Estimated by a model fitted to DFT

MgO (Fm-3m), Sr on Mg's site next to Zr on Mg's site by estimated HSE (remark: shallow levels aren't counted) → transition level above valence band (0/-1) 6.5 eV
monoclinic zirconium dioxide (P21/c, No. 14), Y_Zr–Cr_i complex by ML-estimated HSE (remark: shallow levels aren't counted) → transition level above valence band (+1/0) 2.94 eV
antiferrodistortive STO, N_O–N_O complex by ML-predicted HSE (remark: shallow levels aren't counted) → transition level above valence band (+8/+6) 1.02 eV
HZO (Pc, No. 7), La_Zr–V_Hf complex, alloy with ordered site occupancy by ML-predicted HSE (remark: shallow levels aren't counted) → transition level above valence band (-3/-5) 2.27 eV
silicon, C_i–Na_i complex by ML-predicted HSE (remark: shallow levels aren't counted) → transition level above valence band (+1/0) 0.59 eV
CuAu-I ordered InGaAs2, Ti_Ga–V_In complex, alloy with ordered site occupancy by ML-estimated HSE (remark: shallow levels aren't counted) → transition level above valence band (-1/-2) 0.55 eV
wurtzite GaN (P63mc), interstitial F next to interstitial N by surrogate HSE (remark: shallow levels aren't counted) → transition level above valence band (-1/-2) 3.03 eV
zinc-blende ZnS (F-43m), Mo on Zn's site next to Ti on Zn's site by ML-estimated HSE (remark: shallow levels aren't counted) → transition level above valence band (+1/0) 2.07 eV
zinc-blende GaAs (F-43m), Ca on Ga's site next to O on As's site by estimated HSE (remark: shallow levels aren't counted) → transition level above valence band (0/-2) 1.26 eV
monoclinic HfO2 (P21/c), F on O's site next to La on Hf's site by surrogate HSE (remark: shallow levels aren't counted) → transition level above valence band (+1/0) 0.51 eV
theta-aluminum oxide, Be_Al–Te_O complex by ML-HSE (remark: shallow levels aren't counted) → transition level above valence band (0/-1) 2.68 eV
rhombohedral LaAlO3 (R-3c), Cd on La's site next to Mg on Al's site by surrogate HSE (remark: shallow levels aren't counted) → transition level above valence band (+2/+1) 0.12 eV